Machine-learning estimates, not calculations

cubic Ca(110) on a hexagonal LaZn5(0001) substrate by ML-estimated r2SCAN+rVV10 => work of separation 1.79 J m⁻²
monoclinic Pd7Se2(100) on a cubic K2Pt(111) substrate by ML-estimated r2SCAN+rVV10 (remark: this method failed a lab check: work of separation) => work of separation 1.2 J m⁻²
B2 ThTe(111) on a hexagonal LaCu2(0001) substrate by ML-estimated r2SCAN+rVV10 => work of separation 2.33 J m⁻²
P42/mnm RuO2(100) on I-42d ZnGeAs2(110) by ML-estimated r2SCAN+rVV10 (remark: this method failed a lab check: work of separation) => work of separation 1.42 J m⁻²
α-Al(111) on a rhombohedral B(10-11) substrate by ML-estimated r2SCAN+rVV10 (remark: this method failed a lab check: work of separation) => work of separation 2.57 J m⁻²
Ba(110) bonded to TiAl-terminated Ti3AlN(111) by ML-estimated r2SCAN+rVV10 (remark: this method has passed no lab check, and failed one on pairs that react) => work of separation 1.73 J m⁻²
kesterite-type Cu2ZnGeTe4(001) on a rhombohedral NaErS2(10-14) substrate by ML-estimated r2SCAN+rVV10 => work of separation 0.54 J m⁻²
L12 VRh3(111) on a zinc-blende AgI(111)A substrate by ML-estimated r2SCAN+rVV10 (remark: this method failed a lab check: work of separation) => work of separation 1.25 J m⁻²
NaCl-type TbAs(100) on a tetragonal CdGeAs2(100) substrate by ML-estimated r2SCAN+rVV10 (remark: this method failed a lab check: work of separation) => work of separation 0.95 J m⁻²
hexagonal ZrNi3(0001) on a cubic YPd3(111) substrate by ML-estimated r2SCAN+rVV10 => work of separation 3.32 J m⁻²
hexagonal LiPd(10-10) on a tetragonal Zr3Te(101) substrate by ML-estimated r2SCAN+rVV10 => work of separation 3.07 J m⁻²
CrSi2-type TaGe2(0001) on an orthorhombic MgB4(100) substrate by ML-estimated r2SCAN+rVV10 (remark: this method failed a lab check: work of separation) => work of separation 1.92 J m⁻²